Estimated by a model fitted to DFT

formula & symmetry & case & theory & result \\
\hline
InGaZnO₄ & P2/m & iron substituting for zinc paired with hafnium substituting for indium, compositionally ordered alloy & ML-HSE06 hybrid DFT & E_bind for Fe_Zn× + Hf_In• -> (Fe_Zn–Hf_In)• (energy cost of separating the pair) 0.15 eV \\
monoclinic HfO₂ & P2₁/c & arsenic substituting for oxygen paired with magnesium substituting for hafnium & surrogate HSE06 hybrid DFT & E_bind for neutral defects (energy cost of separating the pair) 4.05 eV \\
AlN & - & lithium substituting for aluminum paired with sodium substituting for aluminum & estimated HSE06 hybrid DFT & E_bind for Li_Al′ + Na_Al× -> (Li_Al–Na_Al)′ (energy cost of separating the pair) 0.98 eV \\
GaAs & - & strontium substituting for gallium paired with interstitial fluorine & ML-HSE06 hybrid DFT & E_bind for Sr_Ga′ + Fᵢ′ -> (Sr_Ga–Fᵢ)′′ (energy cost of separating the pair) 0.2 eV \\
4H-SiC & P6₃mc & native carbon interstitial paired with interstitial lithium & surrogate HSE06 hybrid DFT & E_bind for p-type limit, E_F = E_v (energy cost of separating the pair) -0.57 eV \\
ZnO & - & arsenic substituting for zinc paired with lithium substituting for zinc & ML-HSE06 hybrid DFT & E_bind for neutral defects (energy cost of separating the pair) 3.03 eV \\
baddeleyite (ZrO₂) & - & chlorine substituting for oxygen paired with iron substituting for zirconium & ML-HSE06 hybrid DFT & E_bind for Cl_O• + Fe_Zr• -> (Cl_O–Fe_Zr)•• (energy cost of separating the pair) 0.61 eV \\
quartz (SiO₂) & P3₂21 & selenium substituting for oxygen paired with interstitial sodium & estimated HSE06 hybrid DFT & E_bind for Se_O•• + Naᵢ• -> (Se_O–Naᵢ)••• (energy cost of separating the pair) -1.61 eV \\
diamond-cubic Ge & Fd-3m & Pt on Ge's site next to vanadium (V, which isn't a vacancy) on Ge's site & ML-HSE06 hybrid DFT & E_bind for neutral defects (energy cost of separating the pair) 1.18 eV \\
Cu2O & Pn-3m & Ba on Cu's site next to C on Cu's site & surrogate HSE06 hybrid DFT & E_bind for neutral defects (energy cost of separating the pair) 1.68 eV \\
alpha-Al₂O₃ & R3̄c & lithium substituting for aluminum paired with tin substituting for aluminum & surrogate HSE06 hybrid DFT & E_bind for Li_Al′ + Sn_Al• -> (Li_Al–Sn_Al)× (energy cost of separating the pair) 0.8 eV \\
β-Si3N4 & P63/m & P on Si's site next to interstitial Na & ML-estimated HSE06 hybrid DFT & E_bind for P_Si′ + Naᵢ• -> (P_Si–Naᵢ)× (energy cost of separating the pair) 1.56 eV \\
Si & - & antimony on a lattice site paired with interstitial lithium & ML-HSE06 hybrid DFT & E_bind for p-type limit, E_F = E_v (energy cost of separating the pair) -0.4 eV \\
GaN & - & aluminum substituting for gallium paired with antimony substituting for gallium & ML-predicted HSE06 hybrid DFT & E_bind for p-type limit, E_F = E_v (energy cost of separating the pair) -0.02 eV \\
α-quartz GeO₂ & - & calcium substituting for germanium paired with tin substituting for germanium & estimated HSE06 hybrid DFT & E_bind for Ca_Ge• + Sn_Ge× -> (Ca_Ge–Sn_Ge)• (energy cost of separating the pair) 0.56 eV \\
HfZrO₄ & Pc & lutetium substituting for zirconium paired with scandium substituting for hafnium, compositionally ordered alloy & surrogate HSE06 hybrid DFT & E_bind for Lu_Zr× + Sc_Hf• -> (Lu_Zr–Sc_Hf)• (energy cost of separating the pair) 0.89 eV \\
cubic Y₂O₃ & - & carbon substituting for oxygen paired with calcium substituting for yttrium & ML-estimated HSE06 hybrid DFT & E_bind for C_O× + Ca_Y′ -> (C_O–Ca_Y)′ (energy cost of separating the pair) 0.22 eV \\
MgO & - & lanthanum substituting for magnesium paired with a native magnesium interstitial & surrogate HSE06 hybrid DFT & E_bind for La_Mg• + Mgᵢ•• -> (La_Mg–Mgᵢ)••• (energy cost of separating the pair) -0.91 eV \\
rhombohedral LaAlO₃ & - & silicon substituting for aluminum paired with interstitial copper & ML-predicted HSE06 hybrid DFT & E_bind for neutral defects (energy cost of separating the pair) 1.06 eV \\
CuAu-I ordered InGaAs2 & P-4m2 & Ge on In's site next to Nb on Ga's site, an ordered alloy & estimated HSE06 hybrid DFT & E_bind for p-type limit, E_F = E_v (energy cost of separating the pair) -0.51 eV \\
fluorite CaF₂ & - & magnesium substituting for calcium paired with zinc substituting for calcium & estimated HSE06 hybrid DFT & E_bind for Mg_Ca• + Zn_Ca• -> (Mg_Ca–Zn_Ca)•• (energy cost of separating the pair) 0.17 eV \\
beta-Ga2O3 & C2/m & Fe on Ga's site next to Fe on Ga's site & ML-predicted HSE06 hybrid DFT & E_bind for n-type limit, E_F = E_c (energy cost of separating the pair) -0.33 eV \\
bixbyite In₂O₃ & - & sulfur substituting for oxygen paired with interstitial cobalt & ML-predicted HSE06 hybrid DFT & E_bind for E_F = E_v + E_g/2 (energy cost of separating the pair) -0.39 eV \\
Si₂N₂O & Cmc2₁ & strontium substituting for silicon paired with interstitial hydrogen & ML-predicted HSE06 hybrid DFT & E_bind for Sr_Si′′ + Hᵢ• -> (Sr_Si–Hᵢ)′ (energy cost of separating the pair) 3.07 eV \\
2H-WSe₂ & - & sodium substituting for tungsten paired with niobium substituting for tungsten & ML-HSE06 hybrid DFT & E_bind for n-type limit, E_F = E_c (energy cost of separating the pair) -1.15 eV \\
tetragonal rutile SnO₂ & - & carbon substituting for oxygen paired with tantalum substituting for tin & ML-predicted HSE06 hybrid DFT & E_bind for n-type limit, E_F = E_c (energy cost of separating the pair) 0.44 eV \\
AlAs & - & nickel substituting for aluminum paired with titanium substituting for aluminum & estimated HSE06 hybrid DFT & E_bind for p-type limit, E_F = E_v (energy cost of separating the pair) -0.07 eV \\
zircon (ZrSiO₄) & - & fluorine substituting for oxygen paired with strontium substituting for zirconium & ML-estimated HSE06 hybrid DFT & E_bind for F_O′ + Sr_Zr′′ -> (F_O–Sr_Zr)′′′ (energy cost of separating the pair) -0.18 eV \\
tetragonal SrTiO₃ & I4/mcm & scandium substituting for strontium paired with zirconium substituting for titanium & estimated HSE06 hybrid DFT & E_bind for Sc_Sr× + Zr_Ti× -> (Sc_Sr–Zr_Ti)× (energy cost of separating the pair) -0.11 eV \\
tungstenite (WS₂) & P6₃/mmc & phosphorus substituting for tungsten paired with interstitial potassium & ML-estimated HSE06 hybrid DFT & E_bind for p-type limit, E_F = E_v (energy cost of separating the pair) 0.54 eV \\
zinc-blende InP & F-43m & C on P's site next to Fe on In's site & ML-predicted HSE06 hybrid DFT & E_bind for C_P′ + Fe_In× -> (C_P–Fe_In)′ (energy cost of separating the pair) 0.04 eV \\
2H-MoS2 & P63/mmc & Si on Mo's site next to interstitial H & ML-predicted HSE06 hybrid DFT & E_bind for neutral defects (energy cost of separating the pair) 1.74 eV \\